Learned estimates of DFT results

Q: What does ML-r²SCAN give for BaYAl4 (No. 164)?
A: The lowest plasmon frequency is 12.3 eV.

Q: What does ML-r²SCAN give for Ni2In (No. 139)?
A: The largest principal plasma frequency is 5.64 eV.

Q: What does ML-r²SCAN+rVV10 give for Si7GeTe8S8 (No. 11) (at 300 K)?
A: The phonon frequency below which 50% of the heat is carried is 24.7 cm^-1.

Task: estimate the ML-r²SCAN shifted to the HSE06 gap result for Rb2Ca3MgH10 (No. 8).
Answer: η_max of an ideal 0.5 μm thick solar cell (direct transitions only) 0.0 %

Task: estimate the ML-r²SCAN+U result for VAsAu2O8 (No. 194).
Answer: A^U 5.8

Q: What does ML-r²SCAN+U give for BiCu3Mg4O12 (No. 204)?
A: The formation energy per atom including spin-orbit coupling is -1.61 eV atom⁻¹.

Q: What does ML-r²SCAN give for Ta5Zn2SiNi11P6 (C2/m)?
A: The interband contribution to ε2 at 0.5 eV is 61.

Task: estimate the ML-r²SCAN+U+rVV10 result for MgCo2O4 (R-3m).
Answer: net magnetization 0.000 μB per atom

Q: What does ML-r²SCAN+rVV10 give for FrNaAu6Se10 (No. 82)?
A: The elastic modulus c66 is 10.3 GPa.

Task: estimate the ML-r²SCAN+rVV10 result for Ba3Pd2Ge4 (No. 12).
Answer: 400–700 nm absorption cross section per volume of a sphere in water in the small-particle limit 19.1 μm²/μm³

Q: What does ML-r²SCAN+U shifted to the HSE06 gap give for Zr3Cr2Te6O3 (R-3c)?
A: The refractive index perpendicular to the c axis at 589 nm is 3.92.

Q: What does ML-HSE give for Ba3LaAlGeO8 (No. 14)?
A: The predicted band gap including spin-orbit coupling is 5.67 eV.

Q: What does ML-r²SCAN+rVV10 give for CaCuS3 (No. 4)?
A: The high-frequency edge of the phonon DOS is 474 cm^-1.

Task: estimate the ML-r²SCAN result for LiNb13S33 (No. 12).
Answer: predicted minimum vertical gap between the valence and conduction bands 0.37 eV

Task: estimate the ML-r²SCAN result for Mg6Ge2N (Fm-3m).
Answer: θ_Debye 456 K

Task: estimate the ML-r²SCAN result for Hf6MoTe2 (P-62m).
Answer: interband contribution to ε2 at 0.5 eV 61

Q: What does ML-r²SCAN+U and HSE06 give for samarium chromate(V) (SmCrO4) (No. 98)?
A: The square of the largest thickness-shear coupling factor k is 0.1 %.

Q: What does ML-r²SCAN give for Hf6CBi (No. 166)?
A: The reflectivity at 450 nm is 49.0 %.

Task: estimate the ML-r²SCAN, against HSE06's band edges result for a Mg_Si center in Ag6SiO4(SO4) (No. 141).
Answer: deepest defect level measured from the nearest band edge 0.219 eV

Q: What does ML-r²SCAN give for Mg2MoSn (No. 139)?
A: The maximum local spin magnetic moment μ_spin within a sphere is 1.09 Bohr magnetons.

Task: estimate the ML-r²SCAN result for U2Rh2Pd (No. 127).
Answer: ρ × λ (worst axis) 29.3 ×10⁻¹⁶ Ω m²

Q: What does ML-r²SCAN give for Y2Ni4Zn5 (No. 69)?
A: The 700–1350 nm absorption cross section per volume of a sphere in water in the small-particle limit is 5.85 μm²/μm³.

Q: What does ML-r²SCAN give for Sr2Ta5O9 (No. 123)?
A: The g(EF) is 0.134 per eV per atom.

Task: estimate the ML-r²SCAN result for YPt2Zn5 (No. 71).
Answer: T_vis of a 10 nm film 28.7 %